Ga2Ti3Sc4B2C3 [C2/m] | ML-DFT (r2SCAN) | wavelength (dip in reflectance): 519 nm
CsTmZnTe3 [Cmcm], at 300 K | ML-r2SCAN+rVV10 | median free path (heat carriers): 16.1 nm